Estimated by a model fitted to DFT

Task: estimate the ML-predicted r2SCAN+rVV10 result for TiAl(101) on Mo2N(001) (anti-anatase structure) (remark: this method has passed no lab check, and failed one on pairs that react).
Answer: interfacial cleavage energy 3.6 J m⁻²

Q: What does ML-predicted r2SCAN+rVV10 give for P4/nmm ZrS(001) on Fm-3m BaSe(100) (remark: this method failed a lab check: work of separation)?
A: The work of separation (WoS) is 0.4 J m⁻².

Task: estimate the ML-predicted r2SCAN+rVV10 result for hexagonal LiPd(10-10) deposited on orthorhombic Ir2Si(001).
Answer: work of separation (WoS) 3.9 J m⁻²

Task: estimate the ML-predicted r2SCAN+rVV10 result for L12 Ni3Si(111) deposited on cubic GaSb(110) (remark: this method failed a lab check: work of separation).
Answer: work of separation (WoS) 1.9 J m⁻²

Task: estimate the ML-predicted r2SCAN+rVV10 result for Im-3m Fe(110) on Fm-3m Na2Se(111) (remark: this method failed a lab check: work of separation).
Answer: work of separation (WoS) 0.4 J m⁻²

Task: estimate the ML-predicted r2SCAN+rVV10 result for orthorhombic PdGe(011) deposited on chalcopyrite MgGeP2(100) (remark: this method failed a lab check: work of separation).
Answer: work of separation (WoS) 1.3 J m⁻²

Task: estimate the ML-predicted r2SCAN+rVV10 result for Fm-3m Rh(111) on Fd-3m LaRu2(111).
Answer: work of separation (WoS) 3.7 J m⁻²

Task: estimate the ML-predicted r2SCAN+rVV10 result for tetragonal CrO2(100) deposited on cubic GaN(110) (remark: this method failed a lab check: work of separation).
Answer: work of separation (WoS) 1.1 J m⁻²

Task: estimate the ML-predicted r2SCAN+rVV10 result for P-6m2 WC(11-20) on Pbam Bi2Al4O9(010) (remark: this method failed a lab check: work of separation).
Answer: work of separation (WoS) 1.4 J m⁻²

Q: What does ML-predicted r2SCAN+rVV10 give for orthorhombic Cr3C2(100) deposited on cubic SrTiO3(100) (remark: this method failed a lab check: work of separation)?
A: The work of separation (WoS) is 2.7 J m⁻².

Q: What does ML-predicted r2SCAN+rVV10 give for body-centered cubic Li(110) deposited on C49 ZrSi2(021)?
A: The work of separation (WoS) is 2 J m⁻².

Q: What does ML-predicted r2SCAN+rVV10 give for F-43m ScNiSb(110) on I4/mcm RbN3(001)?
A: The work of separation (WoS) is 0.8 J m⁻².

Q: What does ML-predicted r2SCAN+rVV10 give for cubic Ge(111) deposited on cubic ZnSe(110)?
A: The work of separation (WoS) is 0.9 J m⁻².

Task: estimate the ML-predicted r2SCAN+rVV10 result for orthorhombic SrSnO3(010) deposited on orthorhombic SrHfO3(010).
Answer: work of separation (WoS) 3.2 J m⁻²

Q: What does ML-predicted r2SCAN+rVV10 give for hexagonal Ti2AlC(0001) deposited on α-Tl(10-10)?
A: The work of separation (WoS) is 2.3 J m⁻².

Task: estimate the ML-predicted r2SCAN+rVV10 result for orthorhombic CsS(011) deposited on cubic LaP(100).
Answer: work of separation (WoS) 0.3 J m⁻²

Task: estimate the ML-predicted r2SCAN+rVV10 result for Pmmn CuTe(001) on P21/c BaO2H2(001) (remark: this method failed a lab check: work of separation).
Answer: work of separation (WoS) 0.3 J m⁻²

Q: What does ML-predicted r2SCAN+rVV10 give for Ga(010) on YF3(111) (β-YF3 type) (remark: this method failed a lab check: a work of adhesion's change between two substrates)?
A: The interfacial cleavage energy is 0.4 J m⁻².

Task: estimate the ML-predicted r2SCAN+rVV10 result for 413 MAX phase AlTi4N3(0001) deposited on tetragonal Sn(101).
Answer: work of separation (WoS) 3.5 J m⁻²

Task: estimate the ML-predicted r2SCAN+rVV10 result for body-centered cubic Na(100) deposited on tetragonal Ti5Si4(001).
Answer: work of separation (WoS) 1.2 J m⁻²

Task: estimate the ML-predicted r2SCAN+rVV10 result for orthorhombic KAuO2(010) deposited on rhombohedral CuRhO2(01-12).
Answer: work of separation (WoS) 0.4 J m⁻²

Q: What does ML-predicted r2SCAN+rVV10 give for body-centered cubic V(110) deposited on B1 KF(100) (remark: this method failed a lab check: work of separation)?
A: The work of separation (WoS) is 0.4 J m⁻².

Task: estimate the ML-predicted r2SCAN+rVV10 result for cubic Sc3InN(110) deposited on hexagonal Tc(10-11).
Answer: work of separation (WoS) 3.1 J m⁻²

Task: estimate the ML-predicted r2SCAN+rVV10 result for Pm-3m ScPd3(100) on P42/mnm TaO2(100).
Answer: work of separation (WoS) 2 J m⁻²

Task: estimate the ML-predicted r2SCAN+rVV10 result for Y(0001) on ZrO2(110) (polar orthorhombic hafnia structure) (remark: this method failed a lab check: a work of adhesion's change between two substrates).
Answer: interfacial cleavage energy 2.4 J m⁻²

Q: What does ML-predicted r2SCAN+rVV10 give for hexagonal Hf5Al3N(10-10) deposited on cubic GaN(110) (remark: this method failed a lab check: work of separation)?
A: The work of separation (WoS) is 3 J m⁻².

Task: estimate the ML-predicted r2SCAN+rVV10 result for rhombohedral PdCoO2(0001) deposited on CrSi2-type NbGe2(10-10).
Answer: work of separation (WoS) 4.3 J m⁻²

Q: What does ML-predicted r2SCAN+rVV10 give for Au(001) on LiGaO2(010) (β-NaFeO2 type) (remark: this method failed a lab check: a work of adhesion's change between two substrates)?
A: The interfacial cleavage energy is 1 J m⁻².

Q: What does ML-predicted r2SCAN+rVV10 give for C54 RuAl2(001) deposited on orthorhombic Ca2Si(001)?
A: The work of separation (WoS) is 1.8 J m⁻².

Q: What does ML-predicted r2SCAN+rVV10 give for cubic AlAs(110) deposited on trigonal Si3N4(10-10)?
A: The work of separation (WoS) is 1.9 J m⁻².

Q: What does ML-predicted r2SCAN+rVV10 give for CuAu-type NbIr(101) deposited on orthorhombic Te2SO7(010) (remark: this method failed a lab check: work of separation)?
A: The work of separation (WoS) is 0.9 J m⁻².

Q: What does ML-predicted r2SCAN+rVV10 give for tetragonal Tb2O2Te(101) deposited on trigonal ZrSe2(0001)?
A: The work of separation (WoS) is 0.6 J m⁻².